Surrogate-model predictions

[surrogate HSE06] α-quartz SiO2 (P3221), N on O's site next to P on O's site: binding energy (positive if they attract) (Fermi level at mid-gap) = 2.24 eV
[estimated HSE06] wurtzite ZnO, C on O's site next to F on O's site: binding energy (positive if they attract) (C_O(0) + F_O(+1) → C_O–F_O(+1)) = 0.12 eV
[ML-estimated HSE06] diamond cubic Si, Au in place of one Si atom paired with Pd at a Si site (remark: shallow levels aren't counted): +1/0 level relative to the VBM = 0.33 eV
[ML-r2SCAN] germanium, Y interstitial in charge state +1: migration enthalpy = 1.44 eV
[surrogate HSE06] beta-Si3N4 (P63/m), C at a Si site paired with C on the Si site (remark: shallow levels aren't counted): ε(0/-1) − E_V = 3.65 eV
[ML-HSE06] wurtzite GaN, chlorine on the nitrogen site paired with a H_i interstitial: binding energy (positive if they attract) (Cl_N(+2) + H_i(+1) → Cl_N–H_i(+3)) = -0.79 eV
[ML-HSE06] tetragonal SrTiO3, Al-on-Ti substitution in the first coordination shell of a single Zn atom replacing Sr: binding energy (positive if they attract) (Al_Ti(-1) + Zn_Sr(0) → Al_Ti–Zn_Sr(-1)) = 0.03 eV
[ML-estimated HSE06] monoclinic ZrO2, Cl occupying one O site next to Sn at a site normally held by Zr: binding energy, neutral complex from neutral partners = 1.14 eV
[ML-predicted HSE06] CuAu-I ordered InGaAs2, Ti occupying one In site as a nearest neighbour of N on the As sublattice, an ordered alloy: binding energy (positive if they attract) (N_As(0) + Ti_In(+1) + 2 e⁻ → N_As–Ti_In(-1)) = -0.04 eV
[ML-predicted HSE06] fluorite CaF2, Al_Ca-W_Ca pair (remark: shallow levels aren't counted): position of the +1/0 level above the VBM = 7.61 eV
[estimated HSE06] hexagonal La2O3 (P-3m1), Sn on La's site next to interstitial F: binding energy (positive if they attract) (Sn_La(-3) + F_i(-1) → Sn_La–F_i(-4)) = 0 eV
[estimated HSE06] 4H-SiC (P63mc), single Li interstitial immediately neighbouring Ag occupying one Si site: charge-neutral pair binding energy = 3.46 eV